# Surrogate-model predictions for real and hypothetical materials (not calculations)

Crystal, Symmetry, System, Method, Remark, Donor ionization energy (+1/0) [eV]
Ca₂SnO₄, "Pbam, no. 55", Li_Ca, ML-hybrid DFT (HSE06), further charges may be stable, 3.89
FeAs4, C2221, S on As's site, ML-r2SCAN with HSE06 band edges, further charges may be stable, 0.10
BeSiAs2, I-42d, As on Si's site, ML-r2SCAN with HSE06 band edges, further charges may be stable, 0.52
NASICON-type RbSn₂(PO₄)₃, -, Cl_O, ML-r2SCAN with HSE06 band edges, further charges may be stable, 1.00
WOS, "P6̄m2, no. 187", Oᵢ, ML-hybrid DFT (HSE06), further charges may be stable, 1.57
Si₃TiO₈, "P1̄, no. 2", Oᵢ, ML-hybrid DFT (HSE06), further charges may be stable, 4.02
MnMoO₄, "Pnma, no. 62", Mg_Mo, ML-hybrid DFT (HSE06), further charges may be stable, 2.71
Mg4Nb2O9, P-3c1, S on O's site, ML-r2SCAN with HSE06 band edges, further charges may be stable, 3.84
FeSbSe, P21/c, F on Se's site, ML-r2SCAN with HSE06 band edges, further charges may be stable, 0.78
CaCuP, P63/mmc, O on P's site, ML-r2SCAN with HSE06 band edges, further charges may be stable, 0.37
SrPbTi₂O₆, "Fm3̄m, no. 225", Cl_O, ML-hybrid DFT (HSE06), further charges may be stable, 0.07
zinc-blende ZnO, -, C_O, ML-DD-RSH-CAM, further charges may be stable, 1.49
Li4Ta3NbO12, R3, Ti on Nb's site, ML-DD-RSH-CAM, further charges may be stable, 4.52
Zn₂GeSiN₄, "I4̄, no. 82", Sb_Si, ML-hybrid DFT (HSE06), further charges may be stable, 0.39
BaTe₃, "P4̄2₁m, no. 113", F_Te, ML-hybrid DFT (HSE06), further charges may be stable, 1.00
ordered Mg₀.₂₅Zn₀.₇₅S, "P4̄3m, no. 215", S_Zn, ML-r2SCAN+rVV10 with HSE06 band edges, further charges may be stable, 2.77
CuAlS2, P-4m2, Si on Al's site, ML-DD-RSH-CAM, further charges may be stable, 0.88
α-HfW₂O₈, -, F_O, ML-r2SCAN with HSE06 band edges, further charges may be stable, 1.29
SnSe₂, "P3̄m1, no. 164", Br_Se, ML-r2SCAN+rVV10 with HSE06 band edges, further charges may be stable, 0.00
AgYO2, R-3m, interstitial Y, ML-r2SCAN with HSE06 band edges, further charges may be stable, 0.94
MgB₂C₂, "Cmce, no. 64", Ni_Mg, ML-hybrid DFT (HSE06), further charges may be stable, 1.92
Ba₄Sn₃O₁₀, "I4/mmm, no. 139", La_Ba, ML-r2SCAN with HSE06 band edges, further charges may be stable, 0.00
SiS₂, "I4̄2d, no. 122", N_Si, ML-r2SCAN with HSE06 band edges, further charges may be stable, 2.98
Ga₂O₃, "C2/m, no. 12", F_O, ML-r2SCAN with HSE06 band edges, further charges may be stable, 0.00